Machine-learning estimates, not calculations

When hexagonal Zr(101̄1) on top of tetragonal TaO₂(100) is calculated with surrogate r2SCAN+rVV10, the W_sep is 2.69 J m⁻².
When rhombohedral IrF₃(011̄2) on top of trigonal SiO₂(101̄0) is calculated with surrogate r2SCAN+rVV10, the W_sep is 3.5 J m⁻².
We ran surrogate r2SCAN+rVV10 on cubic ZnSe(110) on top of monoclinic Ba₃As₁₄(010) and found that its W_sep is 0.51 J m⁻².
When W(110) (Im3̄m) on top of trigonal SiTe₂(011̄1) is calculated with surrogate r2SCAN+rVV10, the W_sep is 3.18 J m⁻².
When cubic Yb(111) on top of tetragonal Bi₂O₂Se(112) is calculated with surrogate r2SCAN+rVV10 (remark: this method failed a lab check: work of separation), the W_sep is 1.92 J m⁻².
We ran surrogate r2SCAN+rVV10 on hexagonal WC(101̄0) on top of tetragonal AlGaAs₂(100) [zincblende (110)] (remark: this method failed a lab check: work of separation) and found that its W_sep is 2 J m⁻².
We ran surrogate r2SCAN+rVV10 on a Pt(001)/Mg-terminated MgB₂(0001) stack (remark: this method has passed no lab check, and failed one on pairs that react) and found that its W_sep is 4.84 J m⁻².
We ran surrogate r2SCAN+rVV10 on cubic V(110) on top of rhombohedral MoB₂(011̄2) and found that its W_sep is 5.48 J m⁻².